| crystal | space group | case | method | median free path (heat carriers) [nm] |
|---|---|---|---|---|
| Ca<sub>2</sub>Sm<sub>3</sub>P<sub>3</sub>O<sub>14</sub> | R-3m, rhombohedral | at 300 kelvin | ML-r2SCAN | 9.0 |
| AgFeTa<sub>2</sub>O<sub>7</sub> | P-1, triclinic | at 300 kelvin | ML-r²SCAN+U | 4.8 |
| SrPd<sub>2</sub>O<sub>3</sub> | I4<sub>1</sub>/amd, tetragonal | at 300 kelvin | ML-r2SCAN | 9.1 |
| ordered Cd<sub>0.8</sub>Hg<sub>0.2</sub>S<sub>0.8</sub>Se<sub>0.2</sub> | I-4, tetragonal | at 300 kelvin | ML-r²SCAN+rVV10 | 18.0 |
| CdNa2P4O12 | P4/nbm | at 300 K | ML-r2SCAN | 7.1 |
| Zn<sub>4</sub>MnTe<sub>4</sub>Se | I-4, tetragonal | at 300 kelvin | ML-r²SCAN+rVV10 | 221 |
| NaMgPO<sub>4</sub> (sodium magnesium phosphate) | P4bm, tetragonal | at 300 kelvin | ML-r2SCAN | 9.5 |
| ScAl<sub>3</sub>SiC<sub>4</sub> | P-1, triclinic | at 300 kelvin | ML-r2SCAN | 54 |
| Cd3Hg2Bi10Te20 | Cc | at 300 K | ML-r2SCAN | 22.5 |
| YLiSb2O8 | P2/c | at 300 K | ML-r2SCAN | 18.7 |
| Mg<sub>2</sub>V<sub>2</sub>O<sub>7</sub> (magnesium pyrovanadate) | C2/c, monoclinic | at 300 kelvin | ML-r2SCAN | 11.3 |
| CuFeF<sub>4</sub> | P2<sub>1</sub>/c, monoclinic | at 300 kelvin | ML-r²SCAN+U | 6.5 |
| CaBi<sub>2</sub>O<sub>3</sub>(TeO<sub>3</sub>) | I4<sub>1</sub>/amd, tetragonal | at 300 kelvin | ML-r2SCAN | 9.9 |
| AuTiSbO<sub>6</sub> | P312, trigonal | at 300 kelvin | ML-r²SCAN+U | 29.4 |
| GdBi2O4 | C2/c | at 300 K | ML-r2SCAN | 28.0 |
| Ca<sub>3</sub>C<sub>3</sub>Te | P-6m2, hexagonal | at 300 kelvin | ML-r2SCAN | 6.6 |